| Crystal | Symmetry | Functional | Remark | Result |
|---|---|---|---|---|
| tetragonal TaHf₃In₂ | No. 123 | ML-r²SCAN | - | volume-normalized absorption cross section of a small nanosphere in water (400–700 nm) 12.8 μm²/μm³ |
| triclinic Na₃Li₃Hf₃GeW₂O₁₅ | No. 2 | ML-r2SCAN+rVV10 shifted to the HSE06 gap | - | index of refraction at 589 nm 2.21 |
| hexagonal ReGe | No. 194 | ML-r²SCAN | - | ε″ (interband, 2 eV) 18.7 |
| Zr₀.₇Ca₀.₁₆La₀.₀₉Al₀.₀₅Ox glass | - | ML-r2SCAN+rVV10 | a learned potential made the glass | bond length averaged over all bonds 2.194 Å |